Rough figures, taken from calculations and perturbed at random

Calculations on O at a S site next to W replacing a Mo atom in 2H-MoS2 with approximate HSE06 yield an equilibrium binding energy at the valence band's top of 0.08 eV.
With approximate HSE06, we obtain for beryllium at a boron site next to silicon at an arsenic site in cubic BAs (F-43m) a complex binding energy, Be_B(-1) + Si_As(-1) → Be_B–Si_As(-2) of -1.19 eV.
With approximate HSE06, we obtain for substitutional Sn on the Hf site and Lu at a site normally held by Hf side by side in monoclinic HfO2 (P21/c) a binding energy (Fermi level at the conduction band's bottom) of -0.12 eV.
With approximate HSE06, we obtain for Y substituting for Zr immediately neighbouring the C-on-O substitution in HfZrO4 (Pc) (an ordered alloy) a neutral complex dissociation energy of 2.69 eV.